Estimates from a network trained on simulations for known or invented materials (not calculations).

When rhombohedral SrRh<sub>2</sub>Ir (R-3m, No. 166) is calculated with ML-r²SCAN, the ΔE<sub>f</sub> is -0.20 eV per atom.
When trigonal HgSbP (P3m1, No. 156) is calculated with ML-optB86b-vdW, the ΔE<sub>f</sub> is 0.11 eV per atom.